Properties predicted by machine learning (not calculations):

Calculations on amorphous (PbO)0.47(WO3)0.36(TeO2)0.17 with ML-r²SCAN+rVV10 (remark: a learned potential made the glass) yield a density ρ of 7.26 g/cm³.